Rough figures, taken from calculations and perturbed at random

A complex of a gallium-for-zinc substitution and a silver-for-zinc substitution (GaZn–AgZn) in zincite (ZnO) was studied in approximate hybrid DFT (HSE06), where its Eb (positive means attraction) for (Ag_{Zn}-Ga_{Zn})× from Ag_{Zn}′ + Ga_{Zn}• equals 0.36 eV.